Estimates for ideal, clean interfaces

Formula  Theory  Remark  W_sep [J/m^2]
film of AgCl (110) on ZrSe3 (001)  ML-predicted r2SCAN+rVV10  -  0.6
film of monoclinic MoO2 (010) on Ni2Ge (100)  ML-predicted r2SCAN+rVV10  -  1.1
film of NbIr3 (111) on Al4CO4 (010)  ML-predicted r2SCAN+rVV10  this method failed a lab check: work of separation  1.6
film of PdCu3 (111) on FeAs2 (001)  ML-predicted r2SCAN+rVV10  this method failed a lab check: work of separation  2.5
film of NbC (100) on Pt (100)  ML-predicted r2SCAN+rVV10  -  3.4
film of TaRu (110) on Rh (111)  ML-predicted r2SCAN+rVV10  -  5.8
Pm-3m TmAu(110) on Fm-3m SrSe(100)  ML-predicted r2SCAN+rVV10  this method failed a lab check: work of separation  0.8
film of Pb (111) on fluorite-structured CeO2 (111)  ML-predicted r2SCAN+rVV10  this method failed a lab check: a work of adhesion's change between two substrates  0.7
film of ThRh3 (110) on AlAs (110)  ML-predicted r2SCAN+rVV10  this method failed a lab check: work of separation  3.5
film of Re (0001) on ZrB2 (10-11)  ML-predicted r2SCAN+rVV10  -  4.4
Im-3m V(110) on Pm-3m Ba3SnO(100)  ML-predicted r2SCAN+rVV10  -  2
film of Mo2GaC (10-12) on TaB2 (10-11)  ML-predicted r2SCAN+rVV10  -  2.7
Be(0001) on ZnGa2O4(001) (spinel structure)  ML-predicted r2SCAN+rVV10  this method failed a lab check: a work of adhesion's change between two substrates  1.1
P63/mmc AuSn(10-10) on R-3 Mo3Te4(11-20)  ML-predicted r2SCAN+rVV10  -  0.8
film of Cs2ZrCl6 (110) on Ag2O3 (010)  ML-predicted r2SCAN+rVV10  -  0.6
film of Ta2GaC (0001) on TbHg (100)  ML-predicted r2SCAN+rVV10  -  3.5
film of Zr (0001) on Sn-terminated 211 MAX-structured Ti2SnC (0001)  ML-predicted r2SCAN+rVV10  this method has passed no lab check, and failed one on pairs that react  3.4
film of ScSi (010) on RuSb2 (010)  ML-predicted r2SCAN+rVV10  this method failed a lab check: work of separation  1.6
film of LaNi2 (111) on ZrMo2 (111)  ML-predicted r2SCAN+rVV10  -  4.2
film of Zr3GeO8 (101) on Bi2Al4O9 (010)  ML-predicted r2SCAN+rVV10  -  1.1
film of trigonal Si3N4 (10-10) on CaZrO3 (001)  ML-predicted r2SCAN+rVV10  -  2.6
film of Pt2B (0001) on CaWO4 (112)  ML-predicted r2SCAN+rVV10  this method failed a lab check: work of separation  0.8
P42/mnm MoO2(001) on R-3m Bi2Se3(0001)  ML-predicted r2SCAN+rVV10  this method failed a lab check: work of separation  0.7
film of La2BiO2 (101) on Re (0001)  ML-predicted r2SCAN+rVV10  -  2
film of SnF4 (001) on trigonal La2O3 (0001)  ML-predicted r2SCAN+rVV10  -  0.3
film of Zr5Al3C (10-10) on CrB4 (101)  ML-predicted r2SCAN+rVV10  -  3.5
P63/mmc ZrNi3(0001) on P63/mmc VP(10-10)  ML-predicted r2SCAN+rVV10  -  3.4
film of YPt2 (100) on ZrSi2 (001)  ML-predicted r2SCAN+rVV10  -  3
film of LaNi2 (100) on FeAs2 (101)  ML-predicted r2SCAN+rVV10  this method failed a lab check: work of separation  2.6
film of TiTc (100) on YB2 (11-20)  ML-predicted r2SCAN+rVV10  -  4.3
I-4 BAsO4(100) on P42/mmc PtS(001)  ML-predicted r2SCAN+rVV10  -  0.5
P63mc MoN(11-20) on P4/mmm TiAl(101)  ML-predicted r2SCAN+rVV10  -  4.8